Estimates, from a fitted model

For each compound: ML-estimated Debye temperature [kelvin]; ML-estimated fusion temperature [K]
In₂Ti₉La₃Sb₁₇ = 264 1464
SiB2Br5 = 140 381
CePtIn3.78Zn0.22 = 206 1277
La₃Mn₇ = 224 1194
CuCo₂Sr₂As₂O₂ = 273 1470
Co₀.₇Pd₀.₃ (Fm-3m) = 394 1576
TbK₆Br₆Cl₃ = 169 929
Zr₂Ni₀.₂₆Fe₀.₇₄ = 249 1340
Ca2La3Si4 = 318 1725
Tb₆Na₂Cl₂O₁₇ = 384 1500
Ba₃Lu₂Ge₃O₁₂ = 367 1988
TiAlSi (P6₃/mmc) = 611 1763
Si₂AsSe₂ = 211 995
Sn₃Ag₂Lu₂Sr₃Ge₅ = 228 1253
Ag₆Sr = 214 1139
NaKO = 369 1044
Ce₃Si₂ (P4/mbm) = 230 1579
Ca₂IrO₆Tb = 432 2004
K₇As₃O₁₁ = 290 1167
TbIr2Pd = 236 1999
SnBa₂Gd = 150 1340
CaSnSe₂ (Pnma) = 235 1320
GaCuC₄O₄ = 272 864
Zn₀.₈₅Cd₀.₁₅InCuSe₃ (F-43m) = 226 1230
DyIr0.9Rh0.1Sn3 = 233 1478
K₂TeCu₂O₆ = 323 1256
V₀.₁₅IrNb₀.₈₅Si = 395 2173
Sc₃CoHf₈ = 202 1574
Ru₃LaP = 282 1827
Ir₀.₅₄₅₂C₀.₀₃₄₈Rh₀.₃₆Se₂ = 243 1382
AuSn₄Rb₃ = 140 833
La₂.₉₇Pr₀.₀₃Ni₁.₈₉Sn₇ = 250 1371